# Properties predicted by machine learning for known or invented materials

Q: What does ML-HSE06 hybrid DFT give for palladium at the mercury position in tetragonal CdHg3S4 in I-42m (remark: further charges may be stable)?
A: The donor level (+/0) above Ev is 0.39 eV.

Q: What does ML-HSE06 hybrid DFT give for Y vacancy in Y2TeS2 in P-3m1 (remark: further charges may be stable)?
A: The donor level (+/0) above Ev is 0.54 eV.

Task: estimate the ML-r2SCAN with HSE06 band edges result for hafnium on the sodium site in triclinic HfNa2Ge2O7 in P-1 (remark: further charges may be stable).
Answer: donor level (+/0) above Ev 4.70 eV

Q: What does ML-DD-RSH-CAM give for arsenic on the bismuth site in monoclinic BiSnSr2As in P21/m (remark: further charges may be stable)?
A: The donor level (+/0) above Ev is 0.01 eV.

Task: estimate the ML-HSE06 hybrid DFT result for ruthenium at the cadmium position in tetragonal ZnCdS2 in P-4m2 (remark: further charges may be stable).
Answer: donor level (+/0) above Ev 0.99 eV

Q: What does ML-DD-RSH-CAM give for a rubidium interstitial in cubic PtRb2F6 in Fm-3m (remark: further charges may be stable)?
A: The donor level (+/0) above Ev is 6.62 eV.

Q: What does ML-r2SCAN with HSE06 band edges give for Mo vacancy in KMo3O9 in C2/m (remark: further charges may be stable)?
A: The donor level (+/0) above Ev is 0.47 eV.

Task: estimate the ML-HSE06 hybrid DFT result for platinum at the samarium position in rhombohedral SmOF (remark: further charges may be stable; 4f levels left out).
Answer: donor level (+/0) above Ev 2.25 eV

Q: What does ML-r2SCAN+rVV10 with HSE06 band edges give for arsenic on the gallium site in cubic GaIn7As8 in F-43m (remark: further charges may be stable)?
A: The donor level (+/0) above Ev is 0.35 eV.

Q: What does ML-HSE06 hybrid DFT give for a hafnium interstitial in monoclinic HfSr2S4 in P21/m (remark: further charges may be stable)?
A: The donor level (+/0) above Ev is 3.01 eV.

Q: What does ML-r2SCAN with HSE06 band edges give for chlorine at the oxygen position in tetragonal TiZrSn2O6 in P4mm (remark: further charges may be stable)?
A: The donor level (+/0) above Ev is 1.90 eV.

Q: What does ML-r2SCAN with HSE06 band edges give for indium at the cadmium position in rhombohedral GaCdPS in R3m (remark: further charges may be stable)?
A: The donor level (+/0) above Ev is 2.12 eV.

Task: estimate the ML-DD-RSH-CAM result for a nitrogen vacancy defect in orthorhombic Er2Si4CN6 in Cmmm (remark: further charges may be stable; 4f levels left out).
Answer: donor level (+/0) above Ev 3.56 eV

Q: What does ML-DD-RSH-CAM give for phosphorus at the carbon position in monoclinic C13H18O6 in C2 (remark: further charges may be stable)?
A: The donor level (+/0) above Ev is 3.70 eV.

Q: What does ML-HSE06 hybrid DFT give for sulfur at the fluorine position in orthorhombic InF3 in Cmcm (remark: further charges may be stable)?
A: The donor level (+/0) above Ev is 3.30 eV.

Q: What does ML-r2SCAN with HSE06 band edges give for the hydrogen interstitial in hexagonal ZnO in P63mc (remark: further charges may be stable)?
A: The donor level (+/0) above Ev is 2.47 eV.